Surrogate-model predictions

Task: estimate the ML-predicted r2SCAN+rVV10 result for a film of CdZnTe₂(100) [zincblende (110)] on BaBiO₃(111).
Answer: interfacial work of separation 0.89 J/m2

Q: What does ML-predicted r2SCAN+rVV10 give for P63/mmc Ti2AlC(0001) on Fddd TiGe2(111)?
A: The interfacial work of separation is 3.74 J/m2.

Q: What does ML-predicted r2SCAN+rVV10 give for C2/m NbAs2(10-1) on Fm-3m DyH2(111)?
A: The interfacial work of separation is 1.71 J/m2.

Q: What does ML-predicted r2SCAN+rVV10 give for a film of Tc(101̄1) on TaAs(101)?
A: The interfacial work of separation is 4.49 J/m2.

Task: estimate the ML-predicted r2SCAN+rVV10 result for a film of Pt₂Si(101) on Mg(0001).
Answer: interfacial work of separation 2.52 J/m2

Task: estimate the ML-predicted r2SCAN+rVV10 result for the K(110)/Ga-terminated Ti₂GaC(0001) interface (remark: this method has passed no lab check, and failed one on pairs that react).
Answer: interfacial work of separation 0.89 J/m2

Q: What does ML-predicted r2SCAN+rVV10 give for a film of IrO₂(110) on CoSi(100)?
A: The interfacial work of separation is 2.85 J/m2.

Q: What does ML-predicted r2SCAN+rVV10 give for a film of PdCu₃(111) on WSi₂(110)?
A: The interfacial work of separation is 3.76 J/m2.

Task: estimate the ML-predicted r2SCAN+rVV10 result for a film of Ni₃C(112̄3) on Ti₂AlN(0001).
Answer: interfacial work of separation 6.01 J/m2

Task: estimate the ML-predicted r2SCAN+rVV10 result for a film of Bi₂O₂Se(103) on KrF₂(112).
Answer: interfacial work of separation 1.36 J/m2

Q: What does ML-predicted r2SCAN+rVV10 give for a film of Au(100) on Ag₂SeO₄(001) (remark: this method failed a lab check: work of separation)?
A: The interfacial work of separation is 1.03 J/m2.

Task: estimate the ML-predicted r2SCAN+rVV10 result for Im-3m V(100) on Fm-3m Pd(111).
Answer: interfacial work of separation 4.91 J/m2

Q: What does ML-predicted r2SCAN+rVV10 give for a film of Ir₃Si(110) on BiI₃(0001) (remark: this method failed a lab check: work of separation)?
A: The interfacial work of separation is 1.24 J/m2.

Q: What does ML-predicted r2SCAN+rVV10 give for I4/mmm WSi2(001) on Pa-3 CuS2(110)?
A: The interfacial work of separation is 1.84 J/m2.

Q: What does ML-predicted r2SCAN+rVV10 give for a film of PdSi(011) on PaIr₃(110)?
A: The interfacial work of separation is 3.97 J/m2.

Task: estimate the ML-predicted r2SCAN+rVV10 result for a film of LaH₂(111) on Zr₅Te₆(101̄0).
Answer: interfacial work of separation 1.5 J/m2